Surrogate-model predictions

{"formula": "I4/mmm WSi2(110) on R-3m Sb(0001)", "xc": "ML-predicted r2SCAN+rVV10", "work of interfacial separation [J/m²]": 1.85}
{"formula": "Pnnm InS(010) on P-4m2 AlInAs2(100) [zincblende (110)]", "xc": "ML-predicted r2SCAN+rVV10", "work of interfacial separation [J/m²]": 1.32}
{"formula": "SrNbO3 (100) on top of NiFe2O4 (100) [spinel (110)]", "xc": "ML-predicted r2SCAN+rVV10", "remark": "this method failed a lab check: work of separation", "work of interfacial separation [J/m²]": 3.14}
{"formula": "V3B4 (112) on top of cubic CdS (111)A", "xc": "ML-predicted r2SCAN+rVV10", "remark": "this method failed a lab check: work of separation", "work of interfacial separation [J/m²]": 1.48}
{"formula": "TiAl (110) on top of NdZn (100)", "xc": "ML-predicted r2SCAN+rVV10", "work of interfacial separation [J/m²]": 2.6}
{"formula": "ZrNi3 (0001) on top of Nb2AlC (0001)", "xc": "ML-predicted r2SCAN+rVV10", "work of interfacial separation [J/m²]": 4.8}
{"formula": "Fm-3m HoS(100) on P42/n Zr3Si(100)", "xc": "ML-predicted r2SCAN+rVV10", "work of interfacial separation [J/m²]": 2.03}
{"formula": "ZrRh3 (111) on top of MnAs (10-10)", "xc": "ML-predicted r2SCAN+rVV10", "work of interfacial separation [J/m²]": 2.83}
{"formula": "Zr2Se (110) on top of NbO (110)", "xc": "ML-predicted r2SCAN+rVV10", "work of interfacial separation [J/m²]": 2.33}
{"formula": "SrMg2As2 (0001) on top of CaCN2 (01-12)", "xc": "ML-predicted r2SCAN+rVV10", "work of interfacial separation [J/m²]": 0.87}
{"formula": "Cr (100) on top of RuB2 (110)", "xc": "ML-predicted r2SCAN+rVV10", "work of interfacial separation [J/m²]": 3.89}
{"formula": "C2/m Hf2Te(001) on I4/mmm Sr2ZnN2(001)", "xc": "ML-predicted r2SCAN+rVV10", "remark": "this method failed a lab check: work of separation", "work of interfacial separation [J/m²]": 1.35}
{"formula": "Pnma TiB(210) on P42/mnm GeO2(100)", "xc": "ML-predicted r2SCAN+rVV10", "remark": "this method failed a lab check: work of separation", "work of interfacial separation [J/m²]": 2.72}
{"formula": "TiN(001) on LiGaO2(100) (β-NaFeO2 structure)", "xc": "ML-predicted r2SCAN+rVV10", "remark": "this method failed a lab check: a work of adhesion's change between two substrates", "work of separation (WoS) [J/m²]": 1.69}
{"formula": "Im-3m Li(100) on Cmcm Gd3NbO7(111)", "xc": "ML-predicted r2SCAN+rVV10", "remark": "this method failed a lab check: work of separation", "work of interfacial separation [J/m²]": 1.71}
{"formula": "Ti3Al (0001) on top of ScAl3 (100)", "xc": "ML-predicted r2SCAN+rVV10", "work of interfacial separation [J/m²]": 3.5}